Rough figures, taken from calculations and perturbed at random.

The short answer is that the approximate r2SCAN+rVV10 with HSE06 band edges CBM of the film relative to the substrate for the AgAlS2(101)/LaCuO2(01-12) interface is about -0.4 eV.
Turning to the hexagonal CdSe(10-10)/hexagonal CdS(10-10) interface, the approximate r2SCAN+rVV10 with HSE06 band edges CBM of the film relative to the substrate amounts to -0.3 eV.
According to approximate r2SCAN+rVV10 with HSE06 band edges, the CBM of the film relative to the substrate for the Ba2HfS4(001)/CdAs2O6(10-12) interface equals -0.2 eV.
When the InGaSb2(100) [zincblende (110)]/GeSe(100) interface is treated with approximate r2SCAN+rVV10 with HSE06 band edges, the CBM of the film relative to the substrate is -0.9 eV.
Within the approximate r2SCAN+rVV10 with HSE06 band edges approximation, the CBM of the film relative to the substrate for the MgF2(110)/4H SiC(10-10) interface takes the value 1.35 eV.
Within approximate r2SCAN+rVV10 with HSE06 band edges, the CBM of the film relative to the substrate for the LaOBr(001)/CaCd2Sb2(0001) interface comes to about 0.4 eV.
